Estimates, from a fitted model

# ML-estimated polycrystalline Young's modulus [GPa]; ML-estimated volume per atom [Å³]; ML-estimated formation enthalpy [eV/atom]; ML-estimated modulus of rigidity [gigapascals]; ML-estimated fusion temperature [K]
Ba0.92Ni4Sb4.75Sn7.25 = 109, 22.9, -0.33, 42.6, 1100
YBr = 46.1, 29.1, -1.55, 17.6, 1400
Zr<sub>0.8</sub>Sc<sub>0.2</sub>N<sub>0.98</sub> = 395, 11.91, -1.99, 163, 3200
Zr<sub>4</sub>AlN<sub>3</sub> = 272, 14.06, -1.58, 110, 2600
V3Ga0.3Si0.7 = 202, 13.38, -0.40, 74, 2000
Ni<sub>1.15</sub>Pt<sub>0.85</sub> = 222, 12.84, -0.09, 83, 1700
W<sub>5</sub>Al<sub>3</sub> = 326, 15.13, -0.09, 129, 2300
GdZn6 = 123, 17.05, -0.31, 49.5, 1200
Zr<sub>7</sub>Mn<sub>3</sub>C<sub>7</sub>N<sub>3</sub> = 321, 11.72, -1.03, 133, 2500
TbGa<sub>2</sub>Si<sub>2</sub> = 109, 19.65, -0.45, 42.8, 1200
Ta<sub>4</sub>AlO<sub>3</sub> = 253, 12.93, -1.63, 99, 2200
P4/mbm Sc2Si2Ni = 196, 16.12, -0.89, 77, 1900
HoAs<sub>3</sub> = 100, 21.1, -0.78, 40.2, 1400
Pnma Cs<sub>2</sub>SnO<sub>3</sub> = 48.6, 21.9, -1.87, 18.6, 1300
Ta0.97P0.03N1.02 = 459, 10.91, -1.19, 189, 2900
Ru<sub>0.9</sub>Ir<sub>0.1</sub> = 491, 13.66, 0.00, 196, 2500
TaNbP<sub>2</sub>O<sub>8</sub> = 108, 13.47, -2.69, 42.3, 1300
Rb0.5Cu0.5BiSeS = 51, 26.3, -0.57, 20.4, 1000
YRh<sub>3</sub>B<sub>0.4</sub>C<sub>0.6</sub> = 206, 14.11, -0.67, 79, 1900
O<sub>2</sub>Ni<sub>3</sub> = 174, 9.81, -0.86, 66, 1500
HfLuPd<sub>6</sub>Y<sub>3</sub>Zn<sub>9</sub> = 120, 17.58, -0.68, 43.3, 1300
CrNi<sub>3</sub>Sm = 132, 14.65, -0.23, 49.0, 1400
Ti<sub>2</sub>In<sub>9</sub>P<sub>8</sub>N = 83, 23.4, -0.41, 32.3, 1200
C2/m Fe<sub>2</sub>Ge<sub>2</sub>O<sub>7</sub> = 162, 11.57, -1.80, 59, 1600
Re<sub>0.08</sub>Pt<sub>0.92</sub> = 193, 15.02, 0.02, 72, 1800
FeRh<sub>7</sub> = 341, 13.64, -0.03, 135, 1900
SrGa<sub>4</sub>Se<sub>7</sub> = 55, 25.4, -1.04, 20.5, 1300
Mg<sub>0.964</sub>Ru<sub>0.036</sub>P<sub>2</sub> = 74, 21.3, -0.53, 27.7, 1300
Dy<sub>6</sub>Ni<sub>2</sub>O = 75, 22.6, -0.89, 27.7, 1300
Al<sub>0.8</sub>Ru<sub>0.5</sub>Co<sub>5.82</sub>Cr<sub>0.88</sub> = 255, 11.42, -0.09, 98, 1500
VGaO4 = 144, 11.91, -2.29, 54, 1300
Ag<sub>2</sub>Se<sub>0.91</sub>Te<sub>0.09</sub> = 34.2, 20.7, -0.13, 12.9, 1100